Rb2GeSe3 (R3)
functional: ML-HSE06
electronic contribution to the dielectric constant: 3.89

MgGaRhO4 (magnesium gallium rhodium oxide) (Imma)
functional: ML-r2SCAN
r2SCAN electronic dielectric constant: 4.77

LiScS2 (Pmmn)
functional: ML-r2SCAN and r2SCAN+rVV10
electronic contribution to the dielectric constant: 6.31

W15O42(VO4)2 (R-3)
functional: ML-r2SCAN
electronic contribution to the dielectric constant: 5.42

Sr3TaAsO8 (P63mc)
functional: ML-r2SCANh
electronic contribution to the dielectric constant: 3.25

Sb3S4F (P4122)
functional: ML-r2SCAN
electronic contribution to the dielectric constant: 8.4

K4Fe2O5 (potassium iron oxide) (P21/c)
functional: ML-HSE06
electronic contribution to the dielectric constant: 3.03

Rb3Sc3AlSeF13 (R3)
functional: ML-r2SCAN and r2SCAN+rVV10
electronic contribution to the dielectric constant: 2.43